Approximate values: calculated results with some random noise added.

The predicted dopant–vacancy binding energy (positive for a bound pair) for the magnesium–vacancy pair moving on the tantalum sublattice in tantalum (Im-3m, No. 229, bcc), using approximate r2SCAN, is 0.16 eV.
For reference, the approximate r2SCAN dopant–vacancy binding energy (positive for a bound pair) for Co migration by the vacancy mechanism in Nb (Im-3m, bcc, on Nb's site, paired with a vacancy of Nb) is about 0.29 eV.
The short answer is that the approximate r2SCAN dopant–vacancy binding energy (positive for a bound pair) for Pd migration by the vacancy mechanism in Ag (Fm-3m, fcc, on Ag's site, paired with a vacancy of Ag) is about -0.02 eV.
Here the dopant–vacancy binding energy (positive for a bound pair) for the cobalt–vacancy pair moving on the tungsten sublattice in tungsten is given by approximate r2SCAN as about 0.12 eV.
System: the nickel–vacancy pair moving on the copper sublattice in copper; functional: approximate r2SCAN; dopant–vacancy binding energy (positive for a bound pair): about 0.04 eV.
